Surrogate-model predictions

With ML-r²SCAN+rVV10, we obtain for tetragonal CrO₂ (100) with a W (110) [Im3̄m] overlayer a work of interfacial separation of 2.84 J m-2. With ML-r²SCAN+rVV10, we obtain for orthorhombic Co₂Si (001) with an orthorhombic Pt₃Ge₂ (100) overlayer a work of interfacial separation of 3.57 J m-2. Calculations on cubic Pt (111) with a hexagonal SrAg₅ (112̄1) overlayer with ML-r²SCAN+rVV10 yield a work of interfacial separation of 2.99 J m-2. Calculations on hexagonal Mg (0001) with a tetragonal HfSiS (001) overlayer with ML-r²SCAN+rVV10 yield a work of interfacial separation of 0.59 J m-2. With ML-r²SCAN+rVV10, we obtain for cubic CoSb₃ (110) with a cubic Ta (110) overlayer (remark: this method failed a lab check: work of separation) a work of interfacial separation of 3.14 J m-2. Calculations on P63/mmc AlTi4N3(0001) on P-62m SrAs(10-10) with ML-r²SCAN+rVV10 (remark: this method failed a lab check: work of separation) yield a work of interfacial separation of 2.47 J m-2. Calculations on Fd-3m HfW2(110) on P63/m Nb3Te4(10-10) with ML-r²SCAN+rVV10 yield a work of interfacial separation of 3.13 J m-2. With ML-r²SCAN+rVV10, we obtain for tetragonal ZnIn₂Se₄ (100) with a cubic Fe (100) overlayer (remark: this method failed a lab check: work of separation) a work of interfacial separation of 1.39 J m-2. Calculations on orthorhombic Co₂Si (101) with an orthorhombic PtSi (101) overlayer with ML-r²SCAN+rVV10 yield a work of interfacial separation of 4.28 J m-2.